Estimates, from a fitted model

Columns: ML-estimated melting point [K]; ML-estimated average atomic volume [Å³]; ML-estimated heat of formation [eV/atom]
SrSb4 = 883, 31.7, -0.46
Tm2S5O13 (P-1) = 673, 14.86, -2.03
Os12As5 = 1953, 14.63, 0.07
Tb2Ru3S2 = 1824, 17.96, -1.05
Nb2Pd = 1872, 16.66, -0.19
GeS6Sm2Zr = 1505, 21.7, -1.77
H42O40 = 228, 8.73, -0.51
K3ErBr6 = 968, 35.5, -2.11
CeMo = 1355, 23.0, -0.01
K2PdBr6 = 686, 30.1, -1.12
La7As3 = 1765, 30.0, -1.05
Ca0.89Y0.11F2.26 = 1417, 13.09, -4.24
Tb4AlSbSe9 = 1469, 24.6, -1.60
Na2H5F7 = 346, 11.04, -2.09
SnPd2 = 1406, 16.38, -0.60
WBr4O = 516, 27.3, -0.96
Mo3S7Cl7 = 565, 24.2, -0.75
Hf2C = 2995, 16.17, -0.84
KSeSiN = 1008, 21.5, -1.09
K2SrF4 = 1225, 18.68, -3.50
Li2HgHfS4 = 1231, 21.7, -1.25
AlH9C3 = 304, 10.14, -0.14
MnNbO4 = 1715, 11.48, -2.57